ML estimates for materials that may not exist (not calculations):

Formula	Functional	Remark	Result
YScO₃/BaSn₀.₂₅Ti₀.₇₅O₃ heterojunction on a (001) BiAl₀.₇₅Sc₀.₂₅O₃ substrate	an ML model of a dielectric-dependent hybrid+SOC	this method failed a lab check	conduction band step from YScO₃ to BaSn₀.₂₅Ti₀.₇₅O₃ -3.28 eV
β-Al₁.₅In₀.₂₅Ga₀.₂₅O₃/β-AlIn₀.₂₅Ga₀.₇₅O₃ heterojunction on a (−201) β-Al₀.₇₅Ga₁.₂₅O₃ substrate	an ML model of a dielectric-dependent hybrid+SOC	this method failed a lab check	conduction band step from β-Al₁.₅In₀.₂₅Ga₀.₂₅O₃ to β-AlIn₀.₂₅Ga₀.₇₅O₃ -0.38 eV